Surrogate-model predictions

Task: estimate the ML-estimated hybrid DFT (HSE06) result for a complex of copper in an interstitial position and an oxygen vacancy in monoclinic hafnium(IV) oxide (P21/c) (remark: shallow levels aren't counted).
Answer: acceptor ionization energy (0/-1) 4.93 eV

Task: estimate the ML-predicted hybrid DFT (HSE06) result for Al on Si's site next to a vacancy of Si in diamond cubic Si (Fd-3m) (remark: shallow levels aren't counted).
Answer: acceptor ionization energy (0/-1) 0.57 eV

Task: estimate the ML-estimated hybrid DFT (HSE06) result for a complex of titanium substituting for silicon and platinum substituting for silicon in 4H-carborundum (P63mc) (remark: shallow levels aren't counted).
Answer: acceptor ionization energy (0/-1) 1.4 eV

Q: What does ML-estimated hybrid DFT (HSE06) give for a complex of cobalt in an interstitial position and a vacancy in diamond (carbon) (remark: shallow levels aren't counted)?
A: The acceptor ionization energy (0/-1) is 2.47 eV.

Q: What does ML-hybrid DFT (HSE06) give for a complex of nickel in an interstitial position and titanium substituting for aluminum in wurtzite aluminium nitride (P63mc) (remark: shallow levels aren't counted)?
A: The acceptor ionization energy (0/-1) is 4.83 eV.

Task: estimate the estimated hybrid DFT (HSE06) result for a complex of indium substituting for aluminum and fluorine substituting for oxygen in corundum (aluminum(III) oxide) (remark: shallow levels aren't counted).
Answer: transition level ε(+1/-1) measured from the VBM 6.59 eV

Task: estimate the ML-predicted hybrid DFT (HSE06) result for Al on In's site next to interstitial Be in zinc-blende InP (F-43m) (remark: shallow levels aren't counted).
Answer: transition level ε(+2/0) measured from the VBM 1.31 eV

Task: estimate the ML-predicted hybrid DFT (HSE06) result for a complex of carbon in an interstitial position and indium substituting for gallium in alpha-gallium mononitride (remark: shallow levels aren't counted).
Answer: acceptor ionization energy (0/-1) 2.95 eV

Q: What does surrogate hybrid DFT (HSE06) give for a complex of nitrogen substituting for oxygen and barium substituting for zirconium in ordered Hf0.5Zr0.5O2 (Pc) (ordered alloy structure) (remark: shallow levels aren't counted)?
A: The transition level ε(+1/0) measured from the VBM is 2.17 eV.

Q: What does surrogate hybrid DFT (HSE06) give for a complex of copper in an interstitial position and zinc substituting for silicon in α-quartz silicon(IV) oxide (P3221) (remark: shallow levels aren't counted)?
A: The transition level ε(+1/0) measured from the VBM is 2.25 eV.

Q: What does estimated hybrid DFT (HSE06) give for a complex of magnesium substituting for tin and lithium substituting for tin in rutile tin(IV) oxide (remark: shallow levels aren't counted)?
A: The acceptor ionization energy (0/-1) is 1.01 eV.

Task: estimate the ML-estimated hybrid DFT (HSE06) result for a complex of lanthanum substituting for zinc and copper substituting for zinc in wurtzite zinc monoxide (P63mc) (remark: shallow levels aren't counted).
Answer: transition level ε(+1/0) measured from the VBM 2.23 eV

Q: What does surrogate hybrid DFT (HSE06) give for Cd on Zr's site next to a vacancy of O in monoclinic ZrO2 (P21/c) (remark: shallow levels aren't counted)?
A: The transition level ε(0/-2) measured from the VBM is 4.12 eV.

Task: estimate the ML-hybrid DFT (HSE06) result for C on B's site next to Y on B's site in h-BN (P63/mmc) (remark: shallow levels aren't counted).
Answer: transition level ε(+1/0) measured from the VBM 3.81 eV